Machine-learned estimates follow: all values approximate what the named method would give, and none is a calculation or measurement. Some random noise has been added.

For reference, the ML-DFT-HSE06 pair binding energy (energy released on pairing) for neutral pair from neutral constituents for a pair made of platinum incorporated on the zinc sublattice and an interstitial copper atom in zinc-blende ZnTe is 1.23 eV.
The ML-DFT-HSE06 prediction for the binding energy (positive means attraction) for neutral defects of In_La-Zr_La in hexagonal lanthanum oxide is 0.46 eV.
Our ML-DFT-HSE06 estimate of the binding energy of the complex for neutral defects (positive if bound) for an In–Nb defect pair (In_Ca–Nb_Ca) in fluorite calcium fluoride is 0.45 eV.
If you need the binding energy Eb for neutral pair from neutral constituents (> 0 is attractive) for a complex of C at the S position and an interstitial Cu atom in cubic ZnS, ML-DFT-HSE06 gives 3.6 eV.
